Estimated by a model fitted to DFT

| Formula | Functional | Work of separation [J/m²] |
|---|---|---|
| Pnnm Ti2Se(010) on Fm-3m Rh(111) | ML-estimated r2SCAN+rVV10 | 4.39 |